{"formula": "β-Al0.5Ga1.5O3/β-Al0.75In0.5Ga0.75O3 on β-Al0.75Ga1.25O3(001)", "xc": "an ML model of a dielectric-dependent hybrid with spin–orbit coupling", "remark": "this method failed a lab check", "conduction band offset Ec(β-Al0.75In0.5Ga0.75O3) − Ec(β-Al0.5Ga1.5O3) [eV]": -0.43}
{"formula": "Sr2V6Zn5Pd9Pt17", "sg": "P-62m", "xc": "ML-DFT (r2SCAN)", "bulk modulus K [GPa]": 180}
{"formula": "junction between In0.3125Ga0.6875As0.75Sb0.25 and Al0.25In0.75P (substrate: In0.375Al0.625As(001))", "xc": "ML-HSE06 with spin–orbit coupling", "remark": "this method failed a lab check", "valence band offset Ev(In0.3125Ga0.6875As0.75Sb0.25) − Ev(In0.75Al0.25P) [eV]": 0.89}
{"formula": "orthorhombic MgNi2O3(010) surface", "sg": "Fddd", "xc": "ML-DFT (r2SCAN)", "ionization potential (IP) [eV]": 4.75}
{"formula": "junction between Pb0.5Ca0.5HfO3 and PbHfO3 (substrate: BiSc0.75In0.25O3(001))", "xc": "an ML model of a dielectric-dependent hybrid with spin–orbit coupling", "remark": "this method failed a lab check", "valence band offset Ev(Ca0.5Pb0.5HfO3) − Ev(PbHfO3) [eV]": 0.23}
{"formula": "tetragonal ZnEu2Sr(111) surface", "sg": "P4/mmm", "xc": "ML-DFT (r2SCAN)", "electron work function [eV]": 2.74}
{"formula": "CsPbInF6", "sg": "Imma", "case": "(110) surface", "xc": "ML-DFT (r2SCAN)", "surface formation energy [J m-2]": 0.30}
{"formula": "cubic ordered YTe0.75S0.25", "sg": "Pm-3m", "xc": "ML-r2SCAN+rVV10", "ΔHf [eV per atom]": -1.69}
{"formula": "triclinic NiMgCe2P2O8", "sg": "P1", "xc": "ML-DFT (r2SCAN)", "ΔHf [eV per atom]": -2.82}
{"formula": "rhombohedral ZrPbI6", "sg": "R-3", "case": "T/K = 300", "xc": "ML-r2SCAN+rVV10", "monoisotopic lattice thermal conductivity [W/m·K]": 0.52}
{"formula": "tetragonal In2Ir2Ca(110) surface", "sg": "I4/mmm", "xc": "ML-r2SCAN+rVV10", "surface formation energy [J m-2]": 1.31}
{"formula": "Mg3Rh20Ca6", "sg": "Fm-3m", "xc": "ML-DFT (r2SCAN)", "orientation-averaged linear expansion coefficient α(300 K) [10⁻⁶/K]": 11.2}
{"formula": "tetragonal Zn2Au4YCa(001) surface", "sg": "P4/mmm", "xc": "ML-RPBE", "adsorption energy of CO calculated with the RPBE functional [eV]": -0.55}
{"formula": "monoclinic TlCsSiS3", "sg": "C2/m", "xc": "ML-r2SCAN+rVV10, without spin-orbit coupling, over all directions", "electron effective mass m* [m₀]": 1.09}
{"formula": "In2S3", "sg": "I41/amd", "case": "Mn on In's site, in the growth that favours it most", "xc": "ML-r2SCAN with HSE06 band edges", "remark": "further charges may be stable", "defect formation enthalpy with the Fermi energy at midgap [eV]": 0.28}
{"formula": "tetragonal AlGaMgSe4", "sg": "P4122", "case": "Ga_i", "xc": "an ML model of the study of a defect (r2SCAN, against HSE06's band edges)", "remark": "further charges may be stable", "energy of formation of the defect with the Fermi energy at the gap centre, in the growth limit that favours it [eV]": 0.57}
{"formula": "orthorhombic Al4La4CaO13(001) surface", "sg": "Pmmn", "xc": "ML-DFT (r2SCAN)", "surface formation energy [J m-2]": 1.48}
{"formula": "tetragonal AgZnScTe2S", "sg": "P-4m2", "xc": "ML-r2SCAN and r2SCAN+rVV10", "ε∞": 8.4}
{"formula": "NaLiSnWN4", "sg": "I-4", "xc": "ML-hybrid DFT (HSE06)", "predicted Eg [eV]": 3.15}
{"formula": "monoclinic Na2RbPO4", "sg": "P21", "case": "T/K = 300", "xc": "ML-DFT (r2SCAN)", "monoisotopic lattice thermal conductivity [W/m·K]": 1.04}
{"formula": "orthorhombic SnPd2Sr", "sg": "Pmmn", "xc": "ML-DFT (r2SCAN)", "ΔHf [eV per atom]": -0.72}
{"formula": "Y2Ag3CuSi4", "sg": "P-4m2", "xc": "ML-DFT (r2SCAN)", "plasma frequency [eV]": 4.39}
{"formula": "tetragonal CdGeP2", "sg": "I-42d", "case": "In_Cd", "xc": "ML-r2SCAN with HSE06 band edges", "remark": "further charges may be stable", "(0/-1) CTL above the VBM [eV]": 1.71}
{"formula": "Sr2IrZn8", "sg": "P4/mmm", "case": "(112) surface", "xc": "ML-DFT (r2SCAN)", "electron work function [eV]": 3.16}